Learned estimates of DFT results for known or invented materials (not first-principles results)

ML-r²SCAN predicts that AcBTe3 (space group Pna21) has an estimated band gap of 1.56 eV.
ML-r2SCAN+rVV10 predicts that HgPoS2 (space group R-3m) has an estimated band gap of 0.00 eV.
ML-r2SCAN+U gives FeCuBi2O6 (space group R3, #146) an estimated band gap of 0.49 eV.
ML-r²SCAN predicts that SnCuAu2 (space group Pmmn, #59) has an estimated band gap of 0.00 eV.
ML-r²SCAN predicts that W3ScZrThC7 (space group Amm2, #38) has an estimated band gap of 0.00 eV.
ML-r²SCAN predicts that Ni4In2Mg10Sm11Sr2 (space group Cmmm, #65) (remark: 4f levels left out) has an estimated band gap of 0.00 eV.
ML-r²SCAN gives IrMnPrSi2 (space group P4/n, #85) (remark: 4f levels left out) an estimated band gap of 0.00 eV.
ML-r²SCAN predicts that HfCrAgS4 (space group P2/m, #10) has an estimated band gap of 1.03 eV.
ML-r2SCAN+U gives Nb3W2O10 (space group P42/mnm, #136) an estimated band gap of 0.21 eV.
ML-r²SCAN predicts that RhNiLaSbAs (space group I4/mmm, #139) has an estimated band gap of 0.00 eV.
ML-r²SCAN gives Zn2O (space group Imma, #74) an estimated band gap of 0.00 eV.
ML-r²SCAN predicts that Y2SrSe4 (space group C2/m, #12) has an estimated band gap of 2.02 eV.
ML-r²SCAN predicts that PdNi4ZnNb2 (space group F-43m, #216) has an estimated band gap of 0.00 eV.
ML-r²SCAN gives Cr2ThB2N (space group I4/mmm, #139) an estimated band gap of 0.00 eV.
ML-r²SCAN predicts that BaYNi8Sn4 (space group I422) has an estimated band gap of 0.00 eV.
ML-r²SCAN predicts that Ag4Ca2F9 (space group C2/c, #15) has an estimated band gap of 0.00 eV.